Estimates, from a fitted model

For each compound: ML-estimated bulk modulus B [GPa]; ML-estimated thermal conductivity [W/mK]
Si$_{2}$Pt$_{2}$S$_{6}$: 32.3 9.7
PtMg: 134 175
NH4P4O6Br: 18.3 1.84
Sn$_{5}$Co: 72 18.9
As$_{4}$H$_{4}$NClO$_{6}$ (space group P6/mmm, no. 191): 25.6 1.56
Os$_{2}$Li$_{6}$N: 57 16.4
RhInNb$_{2}$: 182 26.8
InIrTe: 113 4.43
MgS$_{2}$O$_{4}$: 42.1 3.44
Nd3OsO7 (space group Cmcm): 140 2.07
Ta$_{0.32}$Mo$_{0.68}$ (space group Im-3m, no. 229): 247 120
Ta$_{5}$Se$_{4}$: 101 4.67
Rh$_{2}$Cs$_{3}$O$_{6}$ (space group R-3, no. 148): 36.3 1.39
K$_{2}$TeH$_{6}$: 10.7 1.99
GaRbTe$_{2}$: 17.7 1.16
CoSrNa$_{2}$P$_{2}$O$_{8}$: 69 1.99
SrFe(SiO3)2: 108 3.13
Ca$_{2}$C: 51 5.8
PtNb2: 251 10.7
RbBSb$_{4}$C$_{4}$: 26.6 3.23
CuAsO$_{3}$: 33.6 3.38
Zr$_{2}$Er$_{2}$O$_{7}$: 171 1.89
Ga$_{3}$YAs: 69 15.4
FeGaSe (space group P21/c): 63 4.94